{"compound": "ErAuSn(110) grown on Cs2HgO2(001)", "method": "ML-r²SCAN+rVV10 with HSE06 band edges", "remark": "4f levels left out", "valence band offset of ErAuSn with respect to Cs2HgO2 [eV]": 1.75}
{"compound": "FeP2(010) grown on Si2CN4(100)", "method": "ML-r²SCAN+rVV10 with HSE06 band edges", "valence band offset of FeP2 with respect to Si2CN4 [eV]": 1.21}
{"compound": "BaO(100) grown on KMgH3(100)", "method": "ML-r²SCAN+rVV10 with HSE06 band edges", "valence band offset of BaO with respect to KMgH3 [eV]": -0.20}
{"compound": "CaF2(111) grown on PbSe(100)", "method": "ML-r²SCAN+rVV10 with HSE06 band edges", "valence band offset of CaF2 with respect to PbSe [eV]": -5.32}
{"compound": "P21/m HfS3(001) on R-3m NaTlO2(10-11)", "method": "ML-r²SCAN+rVV10 with HSE06 band edges", "valence band offset of HfS3 with respect to NaTlO2 [eV]": -0.42}
{"compound": "TiO2(101) (I4_1/amd) grown on Rh2S3(001)", "method": "ML-r²SCAN+rVV10 with HSE06 band edges", "valence band offset of TiO2 with respect to Rh2S3 [eV]": -2.41}
{"compound": "hexagonal BN(0001) grown on SrAl2O4(0001) (P6_322)", "method": "ML-r²SCAN+rVV10 with HSE06 band edges", "valence band offset of BN with respect to SrAl2O4 [eV]": 0.40}
{"compound": "SnO(001) grown on rhombohedral Al2O3(01-12), lattice match 3", "method": "ML-r²SCAN+rVV10 with HSE06 band edges", "valence band offset of SnO with respect to Al2O3 [eV]": 3.57}
{"compound": "ScF3(110) grown on CaMg2As2(0001)", "method": "ML-r²SCAN+rVV10 with HSE06 band edges", "valence band offset of ScF3 with respect to CaMg2As2 [eV]": -6.60}
{"compound": "ilmenite-type CaSnO3(0001) grown on SrGd2O4(001)", "method": "ML-r²SCAN+rVV10 with HSE06 band edges", "remark": "4f levels left out", "valence band offset of CaSnO3 with respect to SrGd2O4 [eV]": -1.09}
{"compound": "Nd2O2Te(103) grown on SrCuAs(10-10)", "method": "ML-r²SCAN+rVV10 with HSE06 band edges", "remark": "4f levels left out", "valence band offset of Nd2O2Te with respect to SrCuAs [eV]": -1.42}
{"compound": "Fm-3m Rb2O(111) on Fdd2 Ba3P4(010)", "method": "ML-r²SCAN+rVV10 with HSE06 band edges", "valence band offset of Rb2O with respect to Ba3P4 [eV]": -0.75}